| Crystal | Symmetry | Functional | Result |
|---|---|---|---|
| hexagonal Ga$_6$Fe$_5$Ge$_9$Ru$_{10}$ | No. 193 | ML-r2SCAN | elastic shear modulus 79 GPa |
| Nb$_3$Pt–Ge(100) interface | - | ML-r2SCAN | interfacial energy per unit area (γ$_{int}$) 0.73 J/m² |